The following values are all machine-learning estimates of the named functional's results, rather than calculations or measurements. Some random noise has been added.

The ML-predicted r2SCAN functional places the dopant segregation energy (positive if the dopant prefers the semiconductor interior to every interface site) for O at an interstitial site at the interface of Si(111) with an overlayer of Hf3Si2 (remark: an idealized interface) at -1.8 eV.
Within the ML-predicted r2SCAN approximation, the dopant segregation energy for a substitutional Ga atom located at the SiGe(001)/AuCu3 boundary (remark: an idealized interface) takes the value -0.4 eV.
For a single Na interstitial where Ru (hcp) meets SiGe(001) (remark: an idealized interface), the dopant segregation energy (positive if the dopant prefers the semiconductor interior to every interface site) at the ML-predicted r2SCAN level of theory is -1.5 eV.
We consider the Hf2Cu/Ge(001) interface with one S atom in place of a host Ge atom (remark: an idealized interface), for which the ML-predicted r2SCAN best-site segregation energy (interface minus semiconductor interior) is -3.3 eV.
With the ML-predicted r2SCAN functional, the interface segregation energy (referenced to the dopant inside the semiconductor, negative if the best interface site attracts it) for the Si_Ge substitutional defect at the Ge(111) face beneath a layer of Y3Si5 (AlB2 type with ordered vacancies) (remark: an idealized interface) works out to 0.00 eV.
[ML-predicted r2SCAN] The segregation energy (negative when the best interface site is more stable than a site inside the semiconductor) for substitutional Se sitting between the ScGa2 film and the Si(001) surface (remark: an idealized interface) is about -1.88 eV.
Note on Bi on the Si sublattice at the buried interface of W-covered Si(111) (remark: an idealized interface): segregation energy (final minus initial energy as the dopant leaves the semiconductor interior for the best interface site) with ML-predicted r2SCAN is -0.5 eV.
For the best-site segregation energy (interface minus semiconductor interior) for interstitial Ru at the interface of Ge(111) with an overlayer of Ni3Si (remark: an idealized interface), the ML-predicted r2SCAN value is -2.5 eV.
With ML-predicted r2SCAN, the bulk-to-interface transfer energy (dopant energy at the best interface site minus that in the semiconductor) for an interstitial C atom at the Ni5Ga3/Si(001) interface (remark: an idealized interface) is -2.1 eV.
The ML-predicted r2SCAN value of the interface segregation energy (referenced to the dopant inside the semiconductor, negative if the best interface site attracts it) for an interstitial Al atom at the junction of RhSi and Si(001) (remark: an idealized interface) is about -2.9 eV.
The ML-predicted r2SCAN data give the interfacial segregation energy (energy at the preferred interface site, taking the semiconductor interior as zero) for Te at a site normally held by Si at the plane of contact between NbGe2 and Si(111) (remark: an idealized interface) as -2.75 eV.
Turning to one Co atom in an interstitial position located at the Si(001)/W (bcc) boundary (remark: an idealized interface), the ML-predicted r2SCAN bulk-to-interface transfer energy (dopant energy at the best interface site minus that in the semiconductor) amounts to -2.0 eV.
ML-predicted r2SCAN puts the bulk-to-interface transfer energy (dopant energy at the best interface site minus that in the semiconductor) for the Li_i defect at the interface of ScNi2Ga (relaxed from COD 1523490) on Si(110) (remark: an idealized interface) at -0.1 eV.
